Properties predicted by machine learning for materials that may not exist:

ML-r2SCAN predicts that Ba2MgGe2O7 (P-421m) has a k²_max (thickness-shear mode) of 0.5 %.